compound  space group  case  functional  remark  result
ordered BaAl$_{0.5}$In$_{0.5}$BRu  P3  -  ML-DFT (r2SCAN)  -  predicted energy gap 0.0 eV
a-(SiO$_2$)$_{0.765}$(La$_2$O$_3$)$_{0.173}$(Ta$_2$O$_5$)$_{0.062}$  -  -  an ML model of a learned potential  -  mass density 4.0 g/cm3
BaMgTe2O7  Ama2  -  ML-hybrid DFT (HSE06)  -  high-frequency dielectric constant ε$_∞$ 3.6
Al$_{10}$C$_3$N$_3$O$_4$  P4/mmm  -  ML-DFT (r2SCAN)  -  formation energy from the elements -1.7 eV atom⁻¹
Sc$_5$Rh$_2$Sn$_4$ (230) surface  Pbam  -  ML-DFT (r2SCAN)  -  surface energy σ 1.3 J/m^2
CuMnS2  Pnma  (101) surface  ML-DFT (r2SCAN)  -  workfunction 5.4 eV
a-C$_{55}$H$_{45}$ (at.%, 2.476 g/cc)  -  -  ML-r2SCAN+rVV10  a learned potential made the glass  formation energy E$_f$ 0.2 eV atom⁻¹
BeAg2Bi  P4/mmm  -  ML-DFT (r2SCAN)  -  predicted energy gap 0.0 eV
PdPtIn$_2$ (111) surface  Fm$\bar{3}$m  -  ML-DFT (PBEsol)  -  workfunction 4.5 eV
Cd$_2$CuGaS$_4$ (310) surface  I$\bar{4}$  -  ML-DFT (r2SCAN)  -  surface energy σ 0.6 J/m^2
W$_5$Si$_3$N (11$\bar{2}$1) surface  P6$_3$/mcm  -  ML-DFT (r2SCAN)  -  workfunction 4.6 eV
Co$_{65}$Y$_{35}$ amorphous alloy  -  -  ML-DFT (r2SCAN)  a learned potential made the glass; the modulus is about 15% above a fully relaxed glass's  Young's modulus 72 GPa